Cr4WMn in P4/mmm, (110) surface by ML-r2SCAN meta-GGA → γ_surf 2.59 J m-2
Al4SnSb2Se(110) in I-42m by ML-r²SCAN+rVV10 → γ_surf 0.72 J m-2
Cr4SnSe8(110) in Cm by ML-r2SCAN meta-GGA → γ_surf 0.43 J m-2
TlHgPS4 in P21/m, (001) surface by ML-r²SCAN+rVV10 → γ_surf 0.23 J m-2
CdMnCr4S8(110) in F-43m by ML-r²SCAN+rVV10 → γ_surf 1.10 J m-2
Be4P2Te(001) in Cc by ML-r²SCAN+rVV10 → γ_surf 0.74 J m-2
ScTaGe(001) in P4/nmm by ML-r2SCAN meta-GGA → γ_surf 1.13 J m-2
ScGa15In16As32 in I-42m, (110) surface by ML-r2SCAN meta-GGA → γ_surf 0.63 J m-2
YTlB in R-3m, (10-11) surface by ML-r2SCAN meta-GGA → γ_surf 1.06 J m-2
Y5Se7(010) in C2/m by ML-r²SCAN+rVV10 → γ_surf 0.91 J m-2
MgRhAu2 in P4/mmm, (110) surface by ML-r2SCAN meta-GGA → γ_surf 1.42 J m-2
LaY2O4(0001) in R-3m by ML-r2SCAN meta-GGA → γ_surf 0.78 J m-2